Output of a DFT surrogate for known or invented materials (not first-principles results)

Calculations on triclinic Br12Ca3CuGdSn (P-1) with ML-r²SCAN+rVV10 shifted to the HSE06 gap yield a direct absorption onset at α = 1 μm⁻¹ of 3.8 eV.